Rough figures, taken from calculations and perturbed at random

monoclinic HfO2 (P21/c), Y on Hf's site next to interstitial Cu | approximate DFT-HSE06 | double donor level (2+/+) below E_c: 4.56 eV